## a-SiO2/a-HfO2 (oxide layer: 75% Ho + 25% Ga)
ML-r²SCAN results
remark: a learned potential made the glass; this method failed a lab check; the HfO2 is largely crystalline
ΔVth: -0.265 V

## ZnAs2 (space group P21/c), Zn migration by the interstitial mechanism, path: the easiest
ML-HSE06 on a learned potential's paths results
diffusion energy barrier: 0.51 eV

## β-Ga2O3/β-AlGaO3 heterojunction (substrate: β-AlIn0.5Ga0.5O3(−201))
an ML model of a dielectric-dependent hybrid + spin-orbit coupling results
remark: this method failed a lab check
valence band discontinuity ΔEv (positive if higher in β-Ga2O3): 0.16 eV

## LaCuAsO (space group P4/nmm)
ML-HSE06 results
predicted energy gap: 0.00 eV

## ZnPtF6 (space group R-3), Zn-site Cu, under the most favorable growth conditions for the defect
ML-r²SCAN with HSE06 band edges results
remark: further charges may be stable
formation energy with the Fermi level at midgap: -0.11 eV

## largely disordered NiPb–amorphous Al2O3 interface, with 7 O/nm² at the interface
ML-r²SCAN results
remark: a learned potential made the glass
rigid work of separation: 1.71 J m⁻²

## amorphous W87B13
ML-r²SCAN results
remark: a learned potential made the glass; the modulus is about 15% above a fully relaxed glass's
Young's modulus (Y): 245 GPa

## Re2P/InAs(110) interface
ML-r²SCAN results
specific interfacial energy: 1.47 J m⁻²